Calculated results with some random noise added

[approximate DFT-HSE06] α-quartz silica (P3₂21), Mg incorporated on the Si sublattice next to a K interstitial (remark: the host may rearrange around Mg_Si–K_i(+1); Mg_Si–K_i(+1) may not be converged; the host may rearrange around Mg_Si(+1); a lower state of Mg_Si(+1) may be missing): binding energy (energy released on pairing) for p-type limit, EF = Ev = 0.88 eV
[approximate DFT-HSE06] 4H-silicon carbide (P6₃mc), interstitial C next to a F interstitial (remark: the host may rearrange around C_i–F_i(0)): binding energy (energy released on pairing) for neutral defects = 3.3 eV
[approximate DFT-HSE06] monoclinic hafnia, S incorporated on the O sublattice next to Zr incorporated on the Hf sublattice: binding energy (energy released on pairing) for S_O•••• + Zr_Hf× → (S_O-Zr_Hf)•••• = 0.11 eV
[approximate DFT-HSE06] beta-gallium(III) oxide, Sn incorporated on the Ga sublattice next to Zn incorporated on the Ga sublattice: binding energy (energy released on pairing) for neutral defects = 4.19 eV
[approximate DFT-HSE06] HfSiO4 (I41/amd), P on Si's site next to a vacancy of Si (remark: P_Si–v_Si can rearrange into a lower defect; v_Si can rearrange into a lower defect): binding energy (energy released on pairing) for P_Si• + V_Si′ → (P_Si-V_Si)× = 0.68 eV
[approximate DFT-HSE06] wurtzite GaN (P63mc), Be on Ga's site next to P on N's site (remark: Be_Ga–P_N can rearrange into a lower defect): binding energy (energy released on pairing) for Be_Ga× + P_N• → (Be_Ga-P_N)• = 1.69 eV
[approximate DFT-HSE06] c-silicon, substitutional Zn atom next to interstitial Si (remark: Zn_Si–Si_i(0) has rearranged away from the named sites): binding energy (energy released on pairing) for Zn_Si′′ + Siᵢ•• → (Zn_Si-Siᵢ)× = 3.52 eV
[approximate DFT-HSE06] cubic boron nitride, Be incorporated on the B sublattice next to C incorporated on the B sublattice: binding energy (energy released on pairing) for n-type limit, EF = Ec = -0.28 eV
[approximate DFT-HSE06] monoclinic HZO (Pc), Mg incorporated on the Hf sublattice next to Ti incorporated on the Hf sublattice, an ordered alloy: binding energy (energy released on pairing) for Mg_Hf′′ + Ti_Hf× → (Mg_Hf-Ti_Hf)′′ = 0.15 eV
[approximate DFT-HSE06] wurtzite aluminum nitride, Ti incorporated on the Al sublattice next to Zr incorporated on the Al sublattice: binding energy (energy released on pairing) for Ti_Al× + Zr_Al× → (Ti_Al-Zr_Al)× = 1.36 eV
[approximate DFT-HSE06] theta-aluminum oxide, F incorporated on the O sublattice next to an O vacancy: binding energy (energy released on pairing) for F_O′ + V_O× → (F_O-V_O)′ = 0.68 eV